At the ML-r²SCAN+rVV10 with HSE06 band edges level, Pd(001)/Mg-terminated KMgF<sub>3</sub>(001) shows a φ<sub>Bn</sub> of 5.11 eV.
At the ML-r2SCAN level, Cu3Al2 in P4/mbm shows an E<sub>f</sub> of -0.14 eV atom⁻¹.
According to ML-r²SCAN+rVV10, a bilayer of CuC<sub>2</sub>S<sub>2</sub>O<sub>6</sub>F<sub>6</sub> (remark: this method failed a lab check) has an interlayer separation energy of 0.162 J/m².
At the ML-r²SCAN and r²SCAN+rVV10 level, AgPb4O4Br in P4/n shows a static relative permittivity of 12.5.